a-Sn0.45In0.22Zn0.2W0.13O1.82 was studied in ML-r2SCAN+rVV10 (remark: a learned potential made the glass), where its E equals 105 GPa.

amorphous Ge9Te91 was studied in ML-r2SCAN+rVV10 (remark: a learned potential made the glass), where its E equals 19.0 GPa.

amorphous C63Si37 at 2.332 g/cm³ was studied in ML-r2SCAN+rVV10 (remark: a learned potential made the glass), where its E equals 191 GPa.

Within ML-r2SCAN+rVV10, a-Ag4As36S60 (remark: a learned potential made the glass) is found to have an E of 17.3 GPa.

a-Sn0.57Ti0.43O2 was studied in ML-r2SCAN+rVV10 (remark: a learned potential made the glass), where its E equals 125 GPa.

amorphous Te78Si22 oxide was studied in ML-r2SCAN+rVV10 (remark: a learned potential made the glass), where its E equals 48.6 GPa.

a-B19H63N15P3 (mass density 1.897 g cm⁻³) was studied in ML-r2SCAN+rVV10 (remark: a learned potential made the glass), where its E equals 104 GPa.

a-O19P33Se48 was studied in ML-r2SCAN+rVV10 (remark: a learned potential made the glass), where its E equals 19.0 GPa.

Within ML-r2SCAN+rVV10, amorphous Zr51Al29Si11N9 oxide (remark: a learned potential made the glass) is found to have an E of 129 GPa.

a-Ti0.37Al0.31Zr0.2W0.12O1.965 was studied in ML-r2SCAN+rVV10 (remark: a learned potential made the glass), where its E equals 117 GPa.

Within ML-r2SCAN+rVV10, a-B–N–H (64 at.% B, 4 at.% N and 32 at.% H, mass density 1.439 g cm⁻³) (remark: a learned potential made the glass) is found to have an E of 75 GPa.

Within ML-r2SCAN+rVV10, amorphous Si61La21Zr18 oxynitride with 59% N (remark: a learned potential made the glass) is found to have an E of 131 GPa.

Within ML-r2SCAN+rVV10, amorphous Zr49Hf36Al15 oxynitride with 28% N (remark: a learned potential made the glass) is found to have an E of 154 GPa.

a-Zr0.66Ta0.31Ge0.03O2.155 was studied in ML-r2SCAN+rVV10 (remark: a learned potential made the glass), where its E equals 123 GPa.

amorphous Sb19Te73Se8 was studied in ML-r2SCAN+rVV10 (remark: a learned potential made the glass), where its E equals 20.2 GPa.

Within ML-r2SCAN+rVV10, a-Si0.64Al0.3B0.06OxNy (N/(N+O) = 0.5) (remark: a learned potential made the glass) is found to have an E of 168 GPa.